These notes report only estimates from a machine-learned model of what the named methods would give, not calculations or measurements. Some random noise has been added.

Using estimated HSE06, we find that the binding energy Eb for neutral defects (energy released on pairing) for a pair made of a Bi-on-Si substitution and a Ru-on-Si substitution in HfSiO₄ (hafnium(IV) silicate) (No. 141) is about 5.2 eV.
Method: estimated HSE06; property: neutral-interstitial binding energy; structure: diamond cubic Si (Fd$\bar{3}$m) containing the cobalt interstitial attached to a vacancy whose nearest neighbours include four S; value: 0.8 eV.
Note on the Na–Cu complex (Na$_{\mathrm{i}}$–Cu$_{\mathrm{i}}$) in zincblende zinc monoselenide (F-43m, #216): pairing energy for neutral pair from neutral constituents (isolated defects minus complex) with estimated HSE06 is 1.2 eV.
Result for the NiAl(110)/FeB-structured TiB(101) junction incorporating 5.8 hydrogen atoms per square nanometre (remark: this method has passed no lab check, and failed one on pairs that react), estimated r²SCAN+rVV10 level, work of separation (relaxed, with the impurity staying on whichever surface gives the lower energy): 2.0 J/m^2.
The estimated HSE06 number for the binding energy of the complex (isolated defects minus complex) for neutral pair from neutral constituents of a selenium dopant on an oxygen site neighboring an interstitial nitrogen atom in ferroelectric orthorhombic hafnium dioxide is 1.1 eV.
With exchange and correlation described by estimated HSE06, the binding energy (positive if bound) for neutral pair from neutral constituents for interstitial Au next to interstitial Cl in cubic BAs (F-43m) is about 0.98 eV.
The estimated HSE06 prediction for the pair binding energy (neutral pair from neutral constituents, > 0 is attractive) of As on Si's site next to Br on Ge's site in zinc-blende SiGe (F-43m, an ordered alloy) is 1.71 eV.
If you need the binding energy (separated minus paired, all defects neutral) for the nearest-neighbour pair of cadmium substituting for W and boron occupying one W site in ML WSe2, estimated HSE06 gives 1.72 eV.
The estimated HSE06 value of the E_bind (neutral pair from neutral constituents, energy cost of separating the pair) for a vacancy of O next to interstitial Na in InGaZnO4 (P2/m, an ordered alloy) is 0.7 eV.
The estimated HSE06 data give the pair binding energy (isolated defects minus complex) for neutral pair from neutral constituents for Fe on the Sc site next to As on the Sc site (Fe_Sc–As_Sc) in cubic scandium(III) oxide as 0.81 eV.
With the estimated r²SCAN+rVV10 functional, the relaxed interfacial work of separation for W-ended CuAl2-structured W2B(001) covered first with 4.9e14 atoms/cm² of chromium and then with Pd(001) (remark: this method has passed no lab check, and failed one on pairs that react) works out to 5.4 J/m^2.
The estimated r2SCAN value of the relaxed separation energy per unit area for the interface between CuPd(110) and delafossite-structured PdCoO2(01-12) containing a sheet density of 1.4e15 silicon atoms per cm² (remark: not checked against measurements) is 2.2 J/m^2.
